Surrogate-model predictions

crystal	theory	remark	work of separation [J/m²]
Fd-3m Si(100) on I-4 ZnGa2S4(100)	estimated r²SCAN+rVV10	-	1.56
cubic HfMo2(100) on top of hexagonal Pt2Ge(10-10)	estimated r²SCAN+rVV10	-	5.11
Pm-3m RuAl(110) on P2/c InNbO4(110)	estimated r²SCAN+rVV10	this method failed a lab check: work of separation	1.9
cubic InP(110) on top of rhombohedral CaPtF6(01-12)	estimated r²SCAN+rVV10	-	0.7
monoclinic NbTe2(20-1) on top of hexagonal Ho(10-11)	estimated r²SCAN+rVV10	-	1.87
cubic NbRh3(111) on top of cubic SmRh(111)	estimated r²SCAN+rVV10	-	3.69
hexagonal ThIr5(0001) on top of trigonal La2O3(0001)	estimated r²SCAN+rVV10	this method failed a lab check: work of separation	1.47
tetragonal CuAu(101) on top of orthorhombic Si2CN4(100)	estimated r²SCAN+rVV10	this method failed a lab check: work of separation	1.26
hexagonal YGa2(10-11) on top of orthorhombic Sn2S3(001)	estimated r²SCAN+rVV10	this method failed a lab check: work of separation	1.18
cubic PrPt2(100) on top of cubic ZrB12(100)	estimated r²SCAN+rVV10	-	3.84
P6322 Ni3N(0001) on P63/mmc LiO(10-10)	estimated r²SCAN+rVV10	this method failed a lab check: work of separation	0.64
orthorhombic BaI2(101) on top of tetragonal InGaAs2(100) [zincblende (110)]	estimated r²SCAN+rVV10	-	0.39